monoclinic SiNb$_2$Te$_2$Se$_2$ (010) [P2$_1$/c] by ML-r2SCAN+rVV10 → surface energy σ 0.24 J m-2
Ca$_{0.5}$Pb$_{0.5}$TiO$_3$/K$_{0.5}$Na$_{0.5}$SbO$_3$ heterostructure on La$_{0.5}$Y$_{0.5}$ScO$_3$(001) by an ML model of a dielectric-dependent hybrid + spin-orbit coupling (remark: this method failed a lab check) → valence-band edge of Ca$_{0.5}$Pb$_{0.5}$TiO$_3$ above that of K$_{0.5}$Na$_{0.5}$SbO$_3$ 1.66 eV
triclinic GdGaSb$_4$PdOF$_{16}$ [P$\bar{1}$] by ML-r2SCANh → optical dielectric constant 2.82
LaAlO3/BiInO3 on PrScO3(001) by an ML model of a dielectric-dependent hybrid + spin-orbit coupling (remark: this method failed a lab check) → conduction-band edge of BiInO$_3$ above that of LaAlO$_3$ -0.92 eV
amorphous SiO$_2$/HfO$_2$ with a mixed-oxide dipole layer (50% Pa, 50% Ta) by ML-r²SCAN (remark: a learned potential made the glass; this method failed a lab check; the HfO2 is largely crystalline) → threshold voltage shift ΔV$_{th}$ -0.208 V
Ru in Ta at 550 K by ML-r²SCAN → free energy of solute segregation to grain boundaries -0.44 eV
tetragonal SmSbO (100) [P4/nmm] by ML-r²SCAN → electron work function 3.52 eV
rhombohedral strontium niobium oxide Sr$_3$Nb$_2$O$_8$ [R$\bar{3}$m], O vacancy migration, ion charge: -2, path: the easiest by ML-HSE06 on a learned potential's paths → barrier height for migration 0.31 eV